BaO (barium oxide) (P4̄3m, No. 215), at a temperature of 300 K
functional: ML-r2SCAN meta-GGA
isotopically pure lattice thermal conductivity: 8.3 W/(m K)

PbMoO₄ (lead molybdenum oxide) (P2₁/c, No. 14), at a temperature of 300 K
functional: ML-r2SCAN meta-GGA
isotopically pure lattice thermal conductivity: 0.90 W/(m K)